Surrogate-model predictions

A Be–Zr defect pair (Be(i)–Zr(Zn)) in monoclinic InGaZnO4 [No. 10] (an ordered alloy) was studied in surrogate HSE06, where its binding energy E_b (positive = bound) for Fermi level at the valence band maximum equals -1.25 eV.